crystal, symmetry, method, volume-normalized absorption cross section of a small nanosphere in water (700–1350 nm) [μm²/μm³]
Ga2Ni2CaBa, "C2, No. 5", ML-r²SCAN, 6.44
Sr3SnGe2Ir6, "P4/mmm, No. 123", ML-r²SCAN, 5.07
In4ZnMg3Sr2, "P-4m2, No. 115", ML-r²SCAN, 6.94
Zn8NbZr4Mg2, "Imm2, No. 44", ML-r²SCAN, 4.75
CuNiGe, "P42/mmc, No. 131", ML-r²SCAN, 6.41
SnAl2Ta5, "Fmmm, No. 69", ML-r²SCAN, 4.66
Au2ZnCu8, "C2/m, No. 12", ML-r²SCAN, 1.14
TaTmC2, "Pnma, No. 62", ML-r²SCAN, 6.30
AsMo2P6, "P-1, No. 2", ML-r2SCAN+rVV10, 2.58
HfNbNi2, P4/mmm, ML-r²SCAN, 4.88
Co2Fe6Zn4Y9Sr3, "I-42m, No. 121", ML-r²SCAN, 5.79
Ga2RhMg, "P4/mmm, No. 123", ML-r²SCAN, 5.66
PdSrAs2Si, "I4mm, No. 107", ML-r²SCAN, 7.25
Ta3NbHf2, P4/mmm, ML-r²SCAN, 3.72
PtNi4V, "F-43m, No. 216", ML-r²SCAN, 2.43
In11RhCa, "C2/m, No. 12", ML-r²SCAN, 2.42
Mo2V2Ta, "R-3m, No. 166", ML-r²SCAN, 3.58
ZrMnAlVFeNi5, Amm2, ML-r²SCAN, 4.10
Y3Sc8ZnPd4, Pmmn, ML-r²SCAN, 6.06
Pd6VLa5, "Cmmm, No. 65", ML-r²SCAN, 5.97
ScYbP, "P4/nmm, No. 129", ML-r2SCAN+rVV10, 8.35
AgRhLaCa, "F-43m, No. 216", ML-r²SCAN, 7.47
Bi4Pd4Ca, "C2/c, No. 15", ML-r2SCAN+rVV10, 4.75
FeMn13Y3Ge14Se3, "Pmm2, No. 25", ML-r²SCAN, 5.00
PdTi3B4, "Pmmm, No. 47", ML-r²SCAN, 5.22
W4Cu4Sc2Y, "Immm, No. 71", ML-r²SCAN, 4.51
Sc3Pt2Si9, P4212, ML-r²SCAN, 4.07
Ag3BaGe2, "C2/m, No. 12", ML-r²SCAN, 7.15
Mo2CuZnTi10Hf, "P-62m, No. 189", ML-r²SCAN, 3.98
LaPtAg, P-62m, ML-r²SCAN, 6.46
Ni13Cr2Mg12Ca, "Cmmm, No. 65", ML-r²SCAN, 4.61
GaInAuLa, "F-43m, No. 216", ML-r²SCAN, 2.91